README: all listed values are machine-learned estimates of what the stated method would give and should not be cited as calculations or measurements. Some random noise has been added.

Turning to SiGe (F-43m) with the Nb_Si substitutional defect sitting right next to an extra C atom between lattice sites, the ML-predicted HSE06 binding energy (energy released when two neutral defects form a neutral pair) amounts to about 2.7 eV.
Property: binding energy of the added interstitial; system: W at an interstitial site held at a complex of one vacancy and one Te on adjoining lattice sites in silicon (remark: all defects neutral); ML-predicted HSE06 value: 3.7 eV.
Within ML-predicted HSE06, the binding energy for the nearest-neighbour configuration of a single Mg atom replacing Mo and an empty Se lattice site in monolayer MoSe2 (remark: all defects neutral) comes to about 2.2 eV.
The ML-predicted r2SCAN result for the dopant segregation energy (positive if the dopant prefers the semiconductor interior to every interface site) of the P_Si substitutional defect at the buried interface of YGe-covered SiGe(001) (remark: an idealized interface) is about -1.90 eV.
Going by ML-predicted HSE06, the binding energy (energy released when two neutral defects form a neutral pair) for the F interstitial and the Ca vacancy side by side in fluorite CaF2 should be 2.14 eV.
Applied to an interstitial Cr atom adjacent to the Se-on-O substitution in fluorite CeO2, ML-predicted HSE06 gives the defect-pair binding energy (all species neutral, positive for attraction) as 0.5 eV.
The ML-predicted HSE06 number for the pair dissociation energy (energy needed to split the neutral pair into isolated neutral defects) of the Br_O substitutional defect paired with the Sr_Ge substitutional defect at nearest-neighbour distance in rutile GeO2 is about 4.0 eV.
For the Ca(111)/TiN(110) (rock salt structure) interface with F at an areal density of 4.0 nm^-2 (remark: not checked against measurements), ML-predicted r2SCAN gives the relaxed work of separation as 2.17 J/m².
Turning to a single Ca vacancy directly beside the Zn_i defect in CaF2, the ML-predicted HSE06 neutral-pair binding energy (positive when the pair is more stable than its separate neutral parts) amounts to about 9.6 eV.
For the Pd(111)/rock salt-type TiN(110) interface after the addition of a sheet density of 3.4e14 Cr atoms per cm² (remark: not checked against measurements), ML-predicted r2SCAN gives the relaxed film-substrate work of separation as about 3.6 J/m2.
The entry for Ta at an interstitial site placed at the Cd-on-Si(110) interface (remark: an idealized interface) records the ML-predicted r2SCAN best-site segregation energy (interface minus semiconductor interior) as -1.9 eV.
